Estimates, from a fitted model

For each compound: ML-estimated band-gap energy [eV]; ML-estimated volume modulus [GPa]; ML-estimated volume per atom [Å³]
Cs7Fe7As8O34 2.46 43.3 16.98
Sr1.9Ca0.1HoTaO6 [P2_1/c, monoclinic] 4.60 147 14.04
CaAl2O3S 5.43 82 15.09
InO0.3N0.7 1.22 131 15.14
In12Rb2Se19 1.82 26.1 29.5
Ni2YTaO6 3.08 179 11.10
AgZn0.9Hg0.1InS3 2.13 59 22.9
LaSe3Y 1.57 66 26.7